| Compound | Space group | System | Method | Remark | Result |
|---|---|---|---|---|---|
| Tl2P2S6 | No. 71 | interstitial H atom (H_i), under the most favorable growth conditions for the defect | ML-r²SCAN with HSE06 band edges | further charges may be stable | E_f(q = +1, EF = E_VBM) -0.27 eV |
| LaNiSi3 | No. 65 | - | ML-r2SCAN | - | opaque-surface solar absorptance α_sol 47.4 % |